Formula; Space group; Method; Imaginary part of the interband dielectric function at 1.25 eV
B6RhP5; Cmmm; ML-r2SCAN; 11.0
Ca3La3Zn12Sn4; P1; ML-r2SCAN; 32.0